| Crystal | Space group | Method | Result |
|---|---|---|---|
| intermetallic MnNi3 (10-17) surface | R-3m, rhombohedral | ML-r²SCAN | surface energy σ 2.2 J m⁻² |
| CaSb5H11C7 | P-1, triclinic | ML-r²SCAN+rVV10 | electron band mass 0.5 m_0 |